Machine-learning estimates, not calculations

Task: estimate the ML-r²SCAN result for diffusion of interstitial Ru in monoclinic zirconium dioxide (q=+2).
Answer: migration barrier 3.43 eV

Q: What does surrogate HSE06 give for diffusion of interstitial Y in bulk 2H-tungsten disulfide (q=+3)?
A: The migration barrier is 1.46 eV.

Task: estimate the ML-HSE06 result for Mg on Mo's site next to Te on S's site in 2H-MoS2 (P63/mmc).
Answer: pairing energy (> 0 is attractive) for Mg_Mo′′′ + Te_S^{×} -> (Mg_Mo-Te_S)′′′ 0.24 eV

Task: estimate the ML-predicted HSE06 result for Se on O's site next to Si on O's site in monoclinic HfO2 (P21/c).
Answer: pairing energy (> 0 is attractive) for Fermi energy at the conduction band edge 0.72 eV

Q: What does surrogate HSE06 give for a complex of Zn at the Ga position and In at the Ga position (ZnGa–InGa) in β-gallium(III) oxide (C2/m)?
A: The pairing energy (> 0 is attractive) for neutral defects is 0.03 eV.

Task: estimate the ML-predicted HSE06 result for a complex of Fe at an interstitial site and Hf at the Ga position (Fe_i–Hf_Ga) in wurtzite gallium nitride (remark: shallow levels aren't counted).
Answer: transition level ε(+2/+1) measured from the VBM 2.04 eV

Q: What does ML-predicted HSE06 give for a complex of a missing Sn atom and P at the Sn position (VSn–PSn) in alpha-tin monoxide?
A: The pairing energy (> 0 is attractive) for neutral defects is 1.44 eV.

Task: estimate the estimated r²SCAN result for Fe migration by the vacancy mechanism in Al2O3 (R-3c) (corundum, on Al's site, paired with a vacancy of Al, charge -4).
Answer: migration barrier 2.45 eV

Task: estimate the estimated HSE06 result for a complex of Mn at an interstitial site and F at the O position (Mn_i–F_O) in wurtzite zinc oxide (remark: shallow levels aren't counted).
Answer: transition level ε(+2/+1) measured from the VBM 1.51 eV

Q: What does estimated HSE06 give for a complex of Ni at an interstitial site and Cu at an interstitial site (Ni_i–Cu_i) in alpha-germanium?
A: The pairing energy (> 0 is attractive) for Cu_i^{•} + Ni_i^{×} -> (Cu_i-Ni_i)^{•} is 0.11 eV.

Q: What does surrogate r²SCAN give for diffusion of Si-site Mo via Si vacancies in 4H-silicon carbide (q=+2)?
A: The migration barrier is 5.38 eV.

Task: estimate the ML-predicted HSE06 result for a complex of La at the In position and C at the O position (LaIn–CO) in c-indium(III) oxide.
Answer: pairing energy (> 0 is attractive) for C_O^{••••••} + La_In^{×} -> (C_O-La_In)^{••••••} 0.21 eV